# Approximate values from a learned model for possibly hypothetical materials

With ML-r2SCAN meta-GGA, we obtain for monoclinic calcium phosphide (CaP5) in P2_1/m, #11 a volume per atom of 21.3 Å³ per atom.
With ML-r2SCAN+rVV10, we obtain for hexagonal lanthanum manganese iron selenide (La3MnFeSe7) in P6_3, #173 a volume per atom of 25.3 Å³ per atom.